# Approximate values from a learned model for real and hypothetical materials (not first-principles results)

With ML-HSE06 + spin-orbit coupling, we obtain for the In<sub>0.3125</sub>Ga<sub>0.6875</sub>As<sub>0.25</sub>Sb<sub>0.75</sub>–AlP heterointerface, coherently strained to (001)-oriented GaAs a predicted band gap E<sub>g</sub> of AlP of 1.90 eV.
With ML-HSE06 + spin-orbit coupling, we obtain for In0.25Ga0.75As/GaP on GaAs(001) a predicted band gap E<sub>g</sub> of GaP of 1.57 eV.
With ML-HSE06 + spin-orbit coupling, we obtain for the In<sub>0.5625</sub>Al<sub>0.4375</sub>As<sub>0.1875</sub>P<sub>0.75</sub>Sb<sub>0.0625</sub>–Hg<sub>0.3125</sub>Cd<sub>0.0625</sub>Mg<sub>0.625</sub>S heterointerface, coherently strained to (001)-oriented Ge a predicted band gap E<sub>g</sub> of Hg<sub>0.3125</sub>Cd<sub>0.0625</sub>Mg<sub>0.625</sub>S of 2.46 eV.
With ML-HSE06 + spin-orbit coupling, we obtain for the Zn<sub>x</sub>Cd<sub>1−x</sub>Se (x = 0.5)–Zn<sub>0.25</sub>Cd<sub>0.125</sub>Mg<sub>0.625</sub>Se heterointerface, coherently strained to (001)-oriented GaAs a predicted band gap E<sub>g</sub> of Zn<sub>0.25</sub>Cd<sub>0.125</sub>Mg<sub>0.625</sub>Se of 2.72 eV.
Calculations on AlP0.9375Sb0.0625/In0.25Ga0.75P on GaAs0.3125P0.6875(001) with ML-HSE06 + spin-orbit coupling yield a predicted band gap E<sub>g</sub> of In<sub>0.25</sub>Ga<sub>0.75</sub>P of 2.16 eV.
With ML-HSE06 + spin-orbit coupling, we obtain for Al0.4375Ga0.5625As/AlAs0.125Sb0.875 on InP(001) a predicted band gap E<sub>g</sub> of AlAs<sub>0.125</sub>Sb<sub>0.875</sub> of 1.16 eV.
With ML-HSE06 + spin-orbit coupling, we obtain for In0.8125Ga0.1875As0.6875P0.3125/MgS0.6875Se0.3125 on InP(001) a predicted band gap E<sub>g</sub> of MgS<sub>0.6875</sub>Se<sub>0.3125</sub> of 3.80 eV.
Calculations on the CdSe–GaAs<sub>1−x</sub>Sb<sub>x</sub> (x = 0.1875) heterointerface, coherently strained to (110)-oriented MgSe<sub>0.125</sub>Te<sub>0.875</sub> with ML-HSE06 + spin-orbit coupling yield a predicted band gap E<sub>g</sub> of GaAs<sub>0.8125</sub>Sb<sub>0.1875</sub> of 0.104 eV.
With ML-HSE06 + spin-orbit coupling, we obtain for the In<sub>0.0625</sub>Al<sub>0.5</sub>Ga<sub>0.4375</sub>As<sub>0.1875</sub>Sb<sub>0.8125</sub>–In<sub>x</sub>Al<sub>1−x</sub>As (x = 0.5625) heterointerface, coherently strained to (001)-oriented In<sub>0.9375</sub>Ga<sub>0.0625</sub>P a predicted band gap E<sub>g</sub> of In<sub>0.5625</sub>Al<sub>0.4375</sub>As of 1.31 eV.
Calculations on InAs0.625P0.375/In0.8125Al0.1875As on InP(001) with ML-HSE06 + spin-orbit coupling yield a predicted band gap E<sub>g</sub> of In<sub>0.8125</sub>Al<sub>0.1875</sub>As of 0.75 eV.
Calculations on Al0.25Ga0.75N/In0.0625Ga0.9375N on In0.25Al0.125Ga0.625N(10−10) with ML-HSE06 + spin-orbit coupling yield a predicted band gap E<sub>g</sub> of In<sub>0.0625</sub>Ga<sub>0.9375</sub>N of 2.72 eV.
Calculations on the In<sub>x</sub>Ga<sub>1−x</sub>As (x = 0.875)–In<sub>0.125</sub>Al<sub>0.1875</sub>Ga<sub>0.6875</sub>As<sub>0.8125</sub>P<sub>0.1875</sub> heterointerface, coherently strained to (001)-oriented In<sub>0.375</sub>Al<sub>0.625</sub>As with ML-HSE06 + spin-orbit coupling yield a predicted band gap E<sub>g</sub> of In<sub>0.125</sub>Al<sub>0.1875</sub>Ga<sub>0.6875</sub>As<sub>0.8125</sub>P<sub>0.1875</sub> of 1.19 eV.
With ML-HSE06 + spin-orbit coupling, we obtain for In0.4375Ga0.5625Sb/In0.0625Ga0.9375P0.0625Sb0.9375 on GaSb(001) a predicted band gap E<sub>g</sub> of In<sub>0.0625</sub>Ga<sub>0.9375</sub>P<sub>0.0625</sub>Sb<sub>0.9375</sub> of 0.487 eV.
Calculations on the Al<sub>x</sub>Ga<sub>1−x</sub>Sb (x = 0.25)–AlAs heterointerface, coherently strained to (110)-oriented GaSb with ML-HSE06 + spin-orbit coupling yield a predicted band gap E<sub>g</sub> of AlAs of 0.99 eV.
Calculations on the Hg<sub>0.125</sub>Zn<sub>0.375</sub>Cd<sub>0.5</sub>S<sub>0.4375</sub>Se<sub>0.5625</sub>–In<sub>0.875</sub>Al<sub>0.125</sub>As<sub>0.9375</sub>P<sub>0.0625</sub> heterointerface, coherently strained to (001)-oriented GaSb with ML-HSE06 + spin-orbit coupling yield a predicted band gap E<sub>g</sub> of In<sub>0.875</sub>Al<sub>0.125</sub>As<sub>0.9375</sub>P<sub>0.0625</sub> of 0.531 eV.
Calculations on Si0.9375Ge0.0625/In0.25Al0.625Ga0.125As0.375Sb0.625 on GaAs(001) with ML-HSE06 + spin-orbit coupling yield a predicted band gap E<sub>g</sub> of In<sub>0.25</sub>Al<sub>0.625</sub>Ga<sub>0.125</sub>As<sub>0.375</sub>Sb<sub>0.625</sub> of 0.84 eV.
Calculations on the Hg<sub>0.5625</sub>Zn<sub>0.4375</sub>S<sub>0.9375</sub>Te<sub>0.0625</sub>–In<sub>0.5</sub>Ga<sub>0.5</sub>As<sub>0.1875</sub>P<sub>0.8125</sub> heterointerface, coherently strained to (001)-oriented Al<sub>0.5</sub>Ga<sub>0.5</sub>As with ML-HSE06 + spin-orbit coupling yield a predicted band gap E<sub>g</sub> of In<sub>0.5</sub>Ga<sub>0.5</sub>As<sub>0.1875</sub>P<sub>0.8125</sub> of 1.71 eV.
Calculations on In0.8125Ga0.1875As/Al0.875Ga0.125Sb on GaSb(001) with ML-HSE06 + spin-orbit coupling yield a predicted band gap E<sub>g</sub> of Al<sub>0.875</sub>Ga<sub>0.125</sub>Sb of 1.40 eV.
With ML-HSE06 + spin-orbit coupling, we obtain for Si0.53125Ge0.375Sn0.09375/Al0.125Ga0.875As on GaAs(110) a predicted band gap E<sub>g</sub> of Al<sub>0.125</sub>Ga<sub>0.875</sub>As of 1.41 eV.
With ML-HSE06 + spin-orbit coupling, we obtain for In0.375Ga0.625As/Hg0.0625Zn0.9375S0.125Te0.875 on AlAs0.625Sb0.375(110) a predicted band gap E<sub>g</sub> of Hg<sub>0.0625</sub>Zn<sub>0.9375</sub>S<sub>0.125</sub>Te<sub>0.875</sub> of 1.68 eV.
With ML-HSE06 + spin-orbit coupling, we obtain for the Al<sub>x</sub>Ga<sub>1−x</sub>Sb (x = 0.4375)–In<sub>x</sub>Al<sub>1−x</sub>Sb (x = 0.3125) heterointerface, coherently strained to (001)-oriented Al<sub>0.75</sub>Ga<sub>0.25</sub>Sb a predicted band gap E<sub>g</sub> of In<sub>0.3125</sub>Al<sub>0.6875</sub>Sb of 1.30 eV.
Calculations on the In<sub>x</sub>Al<sub>1−x</sub>N (x = 0.0625)–In<sub>x</sub>Al<sub>1−x</sub>N (x = 0.25) heterointerface, coherently strained to (0001)-oriented GaN with ML-HSE06 + spin-orbit coupling yield a predicted band gap E<sub>g</sub> of In<sub>0.25</sub>Al<sub>0.75</sub>N of 3.48 eV.
Calculations on the Si<sub>1−x</sub>Ge<sub>x</sub> (x = 0.71875)–Si<sub>1−x</sub>Ge<sub>x</sub> (x = 0.21875) heterointerface, coherently strained to (110)-oriented Si<sub>0.75</sub>Ge<sub>0.25</sub> with ML-HSE06 + spin-orbit coupling yield a predicted band gap E<sub>g</sub> of Si<sub>0.78125</sub>Ge<sub>0.21875</sub> of 1.03 eV.
Calculations on the In<sub>0.375</sub>Ga<sub>0.625</sub>As<sub>0.1875</sub>Sb<sub>0.8125</sub>–Al<sub>x</sub>Ga<sub>1−x</sub>Sb (x = 0.5) heterointerface, coherently strained to (110)-oriented GaSb with ML-HSE06 + spin-orbit coupling yield a predicted band gap E<sub>g</sub> of Al<sub>0.5</sub>Ga<sub>0.5</sub>Sb of 1.16 eV.